Estimated by a model fitted to DFT

1. I4/mmm NbGa3(101) on P63/mmc Ti3AlC2(0001): estimated r2SCAN+rVV10 work of separation 3.76 J/m²
2. body-centered tetragonal In (101)/cubic K<sub>2</sub>O (111) stack: estimated r2SCAN+rVV10 (remark: this method failed a lab check: work of separation) work of separation 0.4 J/m²
3. cubic MgAg (111)/tetragonal V<sub>3</sub>B<sub>2</sub> (110) stack: estimated r2SCAN+rVV10 work of separation 2.93 J/m²
4. tetragonal SnO<sub>2</sub> (100)/rhombohedral IrF<sub>3</sub> (01-12) stack: estimated r2SCAN+rVV10 work of separation 1.66 J/m²